{"formula": "junction between Na₀.₅Ag₀.₅NbO₃ and PbHfO₃, (001) orientation, at the in-plane lattice constant of NdScO₃", "xc": "an ML model of a dielectric-dependent hybrid + spin-orbit coupling", "remark": "this method failed a lab check", "conduction-band offset (PbHfO₃ minus Na₀.₅Ag₀.₅NbO₃) [eV]": 0.94}